Estimated by a model fitted to DFT

Compound & Method & Remark & Work of separation per unit area [J m-2] \\
\hline
R-3m Bi3Se4(0001) grown on P63/mcm Ta5N6(0001) & ML-predicted r2SCAN+rVV10 & - & 1.97 \\
Fm-3m calcium(110) grown on P63/mmc YCuO2(11-20) & ML-predicted r2SCAN+rVV10 & this method failed a lab check: work of separation & 1.25 \\
Pm-3m YMg(111) grown on P-3m1 CaMg2Sb2(0001) & ML-predicted r2SCAN+rVV10 & this method failed a lab check: work of separation & 1.62 \\
Fm-3m calcium(100) grown on Pm-3m cesium chloride (110) & ML-predicted r2SCAN+rVV10 & this method failed a lab check: work of separation & 0.35 \\
I4/mcm CuAl2(110) on I4/mcm CoSn2(101) & ML-predicted r2SCAN+rVV10 & - & 1.73 \\
Fm-3m thorium mononitride (100) grown on Pbca palladium diselenide (001) & ML-predicted r2SCAN+rVV10 & this method failed a lab check: work of separation & 1.75 \\
P4/mmm BaNb4O6(100) grown on F-43m copper(I) iodide (100) & ML-predicted r2SCAN+rVV10 & this method failed a lab check: work of separation & 1.24 \\
I4/mmm NbPd3(112) grown on R-3m B13C2(0001) & ML-predicted r2SCAN+rVV10 & - & 4.04 \\
P6/mmm BaAg5(11-21) on Fm-3m Pt(111) & ML-predicted r2SCAN+rVV10 & - & 2.89 \\
P4/nmm lead chlorofluoride (001) grown on Pnnm iron diarsenide (101) & ML-predicted r2SCAN+rVV10 & - & 0.7 \\
P4/nmm lanthanum copper oxysulfide (001) grown on Fm-3m sodium oxide (111) & ML-predicted r2SCAN+rVV10 & - & 1.19 \\
P63/mcm Y5Ge3(0001) grown on R-3m gallium germanium telluride (0001) & ML-predicted r2SCAN+rVV10 & this method failed a lab check: work of separation & 0.99 \\
R3m indium monoselenide (0001) grown on F-43m silicon carbide (111)A & ML-predicted r2SCAN+rVV10 & - & 0.6 \\
P42/nmc Nb4O5(201) grown on I4/mmm indium(101) & ML-predicted r2SCAN+rVV10 & - & 1.29 \\
R-3m bismuth(01-15) grown on P4/mmm PdHg(110) & ML-predicted r2SCAN+rVV10 & - & 1.1 \\
Pm-3m YPt3(111) grown on P63/mmc sodium arsenide (10-10) & ML-predicted r2SCAN+rVV10 & this method failed a lab check: work of separation & 1.27 \\